Estimated by a model fitted to DFT

| Crystal | Symmetry | Case | Functional | Remark | (+/0) charge transition level above the VBM [eV] |
|---|---|---|---|---|---|
| ferroelectric orthorhombic HfO2 | - | pair made of indium replacing hafnium and boron replacing hafnium | surrogate HSE06 | shallow levels aren't counted | 0.78 |
| ordered Hf0.5Zr0.5O2 | Pc | pair made of yttrium replacing hafnium and iron replacing zirconium, an ordered alloy | ML-estimated HSE06 | shallow levels aren't counted | 0.68 |